Estimates, from a fitted model

Table. ML-estimated elastic modulus [gigapascals].
B2Pt = 240
Ti2AlB0.3O0.7 = 250
Al4Ge5Hf2 = 160
CsF3H12N2 = 16
Co2O15Pr8 = 150
Er0.667Yb0.667Lu0.6403Gd0.0267Si2O7 = 190
La0.29Ho2.71NbO7 = 190
Nb4O3Ti6V7 = 210
PdV8 = 170
Sc0.68Yb1.32Si2O7 = 200
Cu2Ga0.2Ge0.8Se3 = 59
Te0.96Se0.04 = 41
CaN = 100
Ni0.1Ru0.9 = 440
S2MoO7 = 29
NbP2 = 280
MoOSbSe = 64
Ce2Ga4Rh = 120
Cu3Nd2O16P4 = 110
Ta3Co4Mo3N4 = 350
Ba3Tm4In12S27 = 68
C7.6N0.4H15Si = 11
W0.25Ti0.75C1.007 = 508
AlNTi3 = 230
CGe = 370
EuKO6Si2 = 90
C3HfNbSc = 400
Ag0.97Pd0.03 = 90
Ti2AlC0.66N0.34 = 280
C4Co4Si = 260
Hf0.68Nb0.32B2 (P6/mmm) = 561
CaCsRu4Sb4 = 79